Within ML-r2SCAN+rVV10, Cs3Na2Cl5 (space group Immm) is found to have an effective mass of electrons of 0.45 m_e.
Y4Cr3Co2O18 (space group No. 113) was studied in ML-r2SCAN+U, where its effective mass of electrons equals 4.8 m_e.
BaCuInS3 (space group No. 63) was studied in ML-r2SCAN+rVV10, where its effective mass of electrons equals 0.29 m_e.
AgBr3 (space group R-3m) was studied in ML-r2SCAN+rVV10, where its effective mass of electrons equals 0.42 m_e.
Within ML-DFT (r2SCAN), Na5Ca2Ga(VO4)4 (space group I-42m) is found to have an effective mass of electrons of 5.8 m_e.
Within ML-DFT (r2SCAN), Ba2La8Br6N3F13 (space group No. 72) is found to have an effective mass of electrons of 3.4 m_e.
Within ML-DFT (r2SCAN), IrAsO3 (space group No. 198) is found to have an effective mass of electrons of 3.0 m_e.
K4IrO4 (space group No. 12) was studied in ML-DFT (r2SCAN), where its effective mass of electrons equals 18.2 m_e.
Within ML-r2SCAN+rVV10, Y6RhO12 (space group No. 148) is found to have an effective mass of electrons of 10.9 m_e.
Na2CuSe (space group No. 6) was studied in ML-DFT (r2SCAN), where its effective mass of electrons equals 0.40 m_e.
Within ML-HSE06 with spin-orbit coupling where it matters, over all directions, LuAgCd2Te4 (space group P-4m2) is found to have an effective mass of electrons of 0.218 m_e.
LaRhF6 (space group No. 4) was studied in ML-DFT (r2SCAN), where its effective mass of electrons equals 4.5 m_e.
Within ML-r2SCAN+rVV10, TlYSnS4 (space group No. 11) is found to have an effective mass of electrons of 0.66 m_e.
Within ML-DFT (r2SCAN), LaEu2Ti3Sb3O18 (space group No. 2) is found to have an effective mass of electrons of 25.7 m_e.
KAl2F7 (space group Cmmm) was studied in ML-DFT (r2SCAN), where its effective mass of electrons equals 0.58 m_e.
Within ML-r2SCAN+rVV10, ZnInGaSe3O (space group No. 1) is found to have an effective mass of electrons of 0.175 m_e.